ML estimates for possibly hypothetical materials.

With ML-r2SCAN meta-GGA, we obtain for Sc2AgSn (P21/m) a bulk modulus of 78 GPa.